Machine-learning estimates, not calculations

- Pm-3m LaPb3(100) on I4/mmm Ca4Bi2O(001): ML-r²SCAN+rVV10 (remark: this method failed a lab check: work of separation) work of separation 1.05 J/m²
- Ccce AuSn4(001) on Fm-3m Al(100): ML-r²SCAN+rVV10 work of separation 1.16 J/m²
- hexagonal GaN (0001)A deposited on HfS2 (0001): ML-r²SCAN+rVV10 work of separation 1.22 J/m²
- 1T'-MoTe2 (001) deposited on KAuO2 (010): ML-r²SCAN+rVV10 (remark: this method failed a lab check: work of separation) work of separation 0.22 J/m²
- P63/mmc Sr(0001) on Fm-3m NbN(100): ML-r²SCAN+rVV10 work of separation 1.18 J/m²
- monoclinic Al2O3 (100) deposited on RuAl2 (001): ML-r²SCAN+rVV10 work of separation 0.4 J/m²
- GaSb (110) deposited on TiNiSn (110): ML-r²SCAN+rVV10 work of separation 2.59 J/m²
- V2AlC (0001) deposited on LiTa3O8 (010): ML-r²SCAN+rVV10 (remark: this method failed a lab check: work of separation) work of separation 2.58 J/m²